ML estimates (not simulated directly)

ML-r2SCAN+U run on Ra2MnO3 (space group Pnma) finished: shear modulus = 32.3 GPa
ML-r2SCAN meta-GGA run on Na4Ce3PuS8 (space group R-3m) finished: estimated band gap = 0.46 eV
ML-HSE06+SOC run on Al0.9375Ga0.0625P/AlAs on Hg0.1875Cd0.8125S(110) (remark: this method failed a lab check) finished: hole barrier from the first layer into the second = -0.27 eV
ML-r2SCAN+rVV10 run on amorphous Al41Si23Na21Zr15 oxide (remark: a learned potential made the glass) finished: Young's modulus = 87 GPa
an ML model of a dielectric-dependent hybrid+SOC run on BaTiO3/NaSbO3 heterojunction (substrate: SrHfO3(001)) (remark: this method failed a lab check) finished: hole barrier from the first layer into the second = 0.71 eV
ML-HSE06+SOC run on In0.9375Ga0.0625As/CdSe heterojunction (substrate: InP(001)) (remark: this method failed a lab check) finished: hole barrier from the first layer into the second = 0.83 eV
ML-r2SCAN meta-GGA run on CuGa2/6H-SiC(0001) interface finished: interface energy = 1.40 J/m²
ML-r2SCAN+rVV10 run on amorphous Ge55Al25Pb20 oxide (remark: a learned potential made the glass) finished: formation energy = -2.04 eV/atom
an ML model of a dielectric-dependent hybrid+SOC run on La0.5Y0.5Ga0.25Sc0.75O3/KTaO3 heterojunction (substrate: BaSn0.5Ge0.5O3(001)) (remark: this method failed a lab check) finished: hole barrier from the first layer into the second = 0.03 eV
ML-r2SCAN+rVV10 with HSE06 band edges run on Pt(110)/ML MoSi2N4 (remark: this method failed a lab check) finished: electron barrier = 0.45 eV
ML-HSE06 on a learned potential's paths run on La2CdB10O19 (space group R3c), Cd migration by the vacancy mechanism, charge: -1, path: the easiest finished: migration barrier = 2.53 eV
ML-r2SCAN with HSE06's shift run on melt-quenched amorphous Zr17Hf13.5Ca4.2O65.3 (remark: a learned potential made the glass; this method failed a lab check) finished: estimated Tauc gap = 5.26 eV
ML-r2SCAN with hybrid band edges run on Si channel with an Y0.8Si0.2O1.6 dielectric (remark: a learned potential made the glass; this method failed a lab check) finished: electron barrier = 1.96 eV
ML-r2SCAN meta-GGA run on FeB4/N-terminated diamond(100) interface finished: interface energy = 3.24 J/m²
ML-HSE06+D3 run on Sr2Zn2P2Te (space group R-3m) finished: estimated band gap = 1.18 eV
ML-r2SCAN meta-GGA run on melt-quenched amorphous Al16.7B11.4Ti9.9O62 (remark: a learned potential made the glass) finished: static dielectric constant = 9.9